Output of a DFT surrogate for possibly hypothetical materials

compound  symmetry  theory  electron effective mass along c [m₀]
orthorhombic Rb$_2$NaInSb$_2$  No. 72  ML-r2SCAN+rVV10  0.53
orthorhombic BaCa$_6$Bi$_2$SiO$_6$  No. 63  ML-DFT-r2SCAN  0.92
orthorhombic ordered Si$_{0.5}$Ge$_{8.5}$Te$_{0.5}$Se$_{1.5}$  No. 65  ML-r2SCAN+rVV10  0.36
AgCrSrS3  Cmcm  ML-DFT-r2SCAN  1.74
triclinic RbPoO$_2$(OH)  No. 2  ML-DFT-r2SCAN  1.02
trigonal LuSiBO$_5$  No. 144  ML-DFT-r2SCAN  0.56
CaBa4Te5  Immm  ML-r2SCAN+rVV10  0.48
tetragonal Cs$_2$NaMg$_2$H$_7$  No. 139  ML-DFT-r2SCAN  1.36
tetragonal NaBeAsO$_4$  No. 82  ML-DFT-r2SCAN  0.54
K2Ca3AuI3  R-3m  ML-r2SCAN+rVV10  1.88
triclinic LiTa$_2$AgBr$_6$Cl$_6$  No. 2  ML-r2SCAN+rVV10  3.2
triclinic K$_3$RbIn$_2$Te$_5$  No. 2  ML-r2SCAN+rVV10  0.56
monoclinic Cs$_2$BaPbBr$_6$  No. 14  ML-r2SCAN+rVV10  0.99
rhombohedral CaPaSi(PO$_4$)$_3$  No. 161  ML-r2SCAN+U  19.3
orthorhombic YOsH$_5$  No. 63  ML-DFT-r2SCAN  0.47
SrCoV2O7  Imma  ML-DFT-r2SCAN  8.0
tetragonal Cs$_3$SmF$_6$  No. 87  ML-DFT-r2SCAN  0.52
orthorhombic RbMoO$_3$(BrO$_3$)  No. 39  ML-DFT-r2SCAN  5.4
Ba2InMoO6  I4/mmm  ML-r2SCAN+U  2.71
triclinic Ba$_4$La$_4$Fe$_2$SnO$_{12}$  No. 2  ML-r2SCAN+U  0.89
rhombohedral Y$_4$SiNi$_2$RhO$_{12}$  No. 146  ML-DFT-r2SCAN  6.6
orthorhombic NaCaLuF$_6$  No. 42  ML-DFT-r2SCAN  0.54
orthorhombic Rb$_7$Sc$_8$Br$_{14}$N$_{14}$F$_3$  No. 51  ML-DFT-r2SCAN  10.7
tetragonal Ba$_2$MnTiO$_6$  No. 123  ML-r2SCAN+U  1.31